Ta3VMo8 (space group Immm), Mo and V on each other's sites, charge: 0 / ML-r2SCAN / close anti-site pair energy: 0.03 eV